Neural-network predictions for known or invented materials (not calculations).

[an ML model of a learned potential] amorphous Si73Al24Ti3 oxynitride with 35% N: mass per unit volume = 2.7 g/cm^3
[ML-r2SCAN+rVV10 with HSE06 band edges] GaSnTaS5 in P-1, Ta on Sn's site (remark: further charges may be stable): ε(+1/0) − Ev = 0.7 eV
[ML-r2SCAN+rVV10] Tl2Cd2PdCl8 in C2/m: electron band mass = 4 m0
[ML-DFT-r2SCAN] orthorhombic Ca2Ta2O7 in Cmc2_1, No. 36 (remark: without LO-TO splitting): highest optical phonon frequency at Γ = 905 1/cm
[ML-DFT-r2SCAN] monoclinic Ti6Co2C(10-1) in C2/m, No. 12: work function Φ = 3.8 eV
[ML-r2SCAN with HSE06 band edges] WGe2 on 4H-SiC(0001) (remark: this method failed a lab check): n-type SBH = 1.5 eV
[ML-r2SCAN+rVV10] rhombohedral SrGe2Br4F2 in R32, No. 155: electron band mass = 0.6 m0
[ML-r2SCAN+rVV10 with HSE06 band edges] orthorhombic SrGa2Te4(010) grown on orthorhombic LaScO3(111): valence band offset Ev(SrGa2Te4) − Ev(LaScO3) = 2.2 eV
[ML-DFT-HSE06] Sr4GaMoO8 in Cmmm: predicted energy band gap = 1.6 eV
[ML-DFT-HSE06] Al7Si3PSe7 in Pna21, Se on Al's site (remark: further charges may be stable): acceptor ionization energy (0/-1) = 0.8 eV
[an ML model of a dielectric-dependent hybrid + SOC] KTaO3/KNb0.25Sb0.75O3 heterostructure, pseudomorphic on GdScO3(001) (remark: this method failed a lab check): valence band offset Ev(KTaO3) − Ev(KNb0.25Sb0.75O3) = 0.2 eV
[ML-HSE06 + SOC] In0.0625Ga0.9375Sb/Al0.75Ga0.25Sb heterostructure, pseudomorphic on GaSb(001) (remark: this method failed a lab check): valence band offset Ev(In0.0625Ga0.9375Sb) − Ev(Al0.75Ga0.25Sb) = 0.4 eV
[an ML model of the study of a defect (r2SCAN, against HSE06's band edges)] rhombohedral Y4InN5 in R-3m, No. 166, interstitial As (remark: further charges may be stable): defect formation enthalpy at mid-gap EF under the growth conditions most favourable to the defect = 5.5 eV
[ML-r2SCAN+rVV10 with HSE06 band edges] cubic ScPt(111)/orthorhombic Sb2S3(101) interface (remark: this method failed a lab check): n-type SBH = 0.6 eV
[ML-r2SCAN+rVV10 with HSE06 band edges] monoclinic Ta2CaS6 in C2/m, No. 12, Ta-on-Ca antisite, growth conditions most conducive to defect formation (remark: further charges may be stable): formation energy with the Fermi level at midgap = -0.3 eV
[ML-HSE06 + SOC] Al0.8125Ga0.1875N/In0.0625Al0.6875Ga0.25N heterostructure, pseudomorphic on ZnO(0001) (remark: this method failed a lab check): conduction band offset Ec(In0.0625Al0.6875Ga0.25N) − Ec(Al0.8125Ga0.1875N) = -0.4 eV